| formula | theory | remark | formation energy [eV/atom] |
|---|---|---|---|
| amorphous Pb43La23Si17Se17 oxide | ML-r²SCAN+rVV10 | a learned potential made the glass | -2.20 |
| amorphous Al₀.₅₅W₀.₄₅OxNy (N/(N+O) = 0.33) | ML-r²SCAN+rVV10 | a learned potential made the glass | -2.12 |
| amorphous S₄₈Se₁₆Si₃₆ | ML-r²SCAN+rVV10 | a learned potential made the glass | -0.51 |
| amorphous Bi66Zr25Hf9 oxide | ML-r²SCAN+rVV10 | a learned potential made the glass | -2.20 |
| amorphous Ti₀.₆₉Pb₀.₁₇Ge₀.₁₄O₁.₈₃ | ML-r²SCAN+rVV10 | a learned potential made the glass | -2.84 |
| amorphous Si72Mg15Ni8Y5 oxynitride with 56% N | ML-r²SCAN+rVV10 | a learned potential made the glass | -1.87 |
| amorphous Hf52Ti32Zr9Ta7 oxide | ML-r²SCAN+rVV10 | a learned potential made the glass | -3.54 |
| amorphous Hf₀.₆₇Nb₀.₃₃O₂.₁₆₅ | ML-r²SCAN+rVV10 | a learned potential made the glass | -3.42 |
| amorphous Al₀.₇₇Si₀.₁₆B₀.₀₇O₁.₅₈ | ML-r²SCAN+rVV10 | a learned potential made the glass | -3.12 |
| amorphous As₁₂S₅₅Se₃₃ | ML-r²SCAN+rVV10 | a learned potential made the glass | 0.07 |
| amorphous Al₀.₅₇Si₀.₂₄Ti₀.₁₃La₀.₀₆O₁.₆₈₅ | ML-r²SCAN+rVV10 | a learned potential made the glass | -3.20 |
| amorphous Ta26Sb9S65 | ML-r²SCAN+rVV10 | a learned potential made the glass | -0.79 |
| amorphous B₁₀Fe₆₈P₁₃Si₉ | ML-DFT-r2SCAN | a learned potential made the glass | -0.10 |
| amorphous Al₀.₆₄Hf₀.₃₆O₁.₆₈ | ML-r²SCAN+rVV10 | a learned potential made the glass | -3.42 |
| amorphous Al72N14H10Si4 at 2.475 g/cm³ | ML-r²SCAN+rVV10 | a learned potential made the glass | -0.17 |
| amorphous Hf₀.₉₇Te₀.₀₃O₂ | ML-r²SCAN+rVV10 | a learned potential made the glass | -3.67 |